Surrogate-model predictions

compound; method; work of separation [J/m²]
Bi2Se3(0001) [R-3m] on a BaMg2Bi2(0001) [P-3m1] substrate; ML-predicted r²SCAN+rVV10; 0.41
Nb3B4(001) [Immm] on a Ni3Sn4(100) [C2/m] substrate; ML-predicted r²SCAN+rVV10; 3.99